None of the values below was calculated or measured; each is a machine-learned estimate of what the named method would yield. Some random noise has been added.

The entry for the sodium–phosphorus complex (Naᵢ–P(Si)) in zinc-blende SiGe (chemically ordered alloy) records the estimated HSE binding energy (positive if they attract) (between neutral defects) as 0.7 eV.
This section concerns the vacancy-centred Be2PV cluster in germanium, whose overall cluster binding energy (all species neutral, positive when more stable than the fully separated parts) in estimated HSE is about 2.7 eV.
The capture energy (drop in energy on adding one neutral interstitial to the neutral cluster) that estimated HSE assigns to the Zn4V complex in α-Ge with an interstitial Cu atom attached is 1.8 eV.
According to estimated HSE, the capture energy (drop in energy on adding one neutral interstitial to the neutral cluster) for an extra Ru atom between lattice sites trapped by a complex of one vacancy and three Al on adjoining lattice sites in diamond-cubic Ge (Fd-3m) equals about 2.9 eV.
For a pair made of a substitutional Y atom and a Na interstitial defect in diamond cubic silicon, the binding energy (positive if they attract) (between neutral defects) expected from estimated HSE is about 2.0 eV.
For a nickel–lithium defect pair (Ni_Ge–Liᵢ) in germanium, we find the estimated HSE binding energy Eb for neutral pair from neutral constituents (positive = bound) to be 1.6 eV.
For a system consisting of the complex formed when one H atom in an interstitial position joins a cluster of one Se substituted next to a vacancy in diamond cubic Si (Fd-3m), the estimated HSE interstitial binding energy (relative to the existing neutral cluster and a distant neutral interstitial, positive if bound) is 2.44 eV.
The E_bind (energy released on pairing) for neutral pair from neutral constituents obtained with estimated HSE for interstitial Fe next to interstitial Mn in diamond-cubic Ge (Fd-3m) is 2.0 eV.
[estimated HSE] The trapping energy (energy released when the neutral cluster binds one more neutral interstitial) for a single Co interstitial held at a monovacancy with one B substituted in its first shell in diamond cubic Si (Fd-3m) is 4.2 eV.
With the estimated HSE functional, the stepwise interstitial binding energy for interstitial Zn bound to a single ZnV defect in Si-I (remark: all defects neutral) works out to 4.6 eV.
Estimated HSE | a vacancy decorated with one Mg and two C on adjacent substitutional sites in germanium (remark: all defects neutral) | cumulative binding energy | 2.47 eV
The entry for the C_i–Mn_i complex in Si records the estimated HSE Eb for neutral pair from neutral constituents (positive if bound) as 1.48 eV.
We consider Ni on Si's site next to interstitial Pd in diamond cubic Si (Fd-3m), for which the estimated HSE E_bind (> 0 is attractive) for neutral defects is 1.5 eV.
Modelling a La_{Ge}-F_{Si} pair in zinc blende SiGe (compositionally ordered alloy) with estimated HSE, one finds that the binding energy of the complex for neutral pair from neutral constituents (positive means attraction) is 3.8 eV.
If estimated HSE is used for a monovacancy with one Be and one B substituted in its first shell in diamond-cubic Ge (Fd-3m) (remark: all defects neutral), the resulting total cluster binding energy is 0.9 eV.
